Estimates from a network trained on simulations:

- (100)-oriented orthorhombic TaVO₅ surface (space group Pnma): ML-r2SCAN meta-GGA VBM depth below vacuum 8.61 eV
- (001)-oriented tetragonal SrBaF₄ surface (space group I4₁/a): ML-r2SCAN meta-GGA VBM depth below vacuum 7.80 eV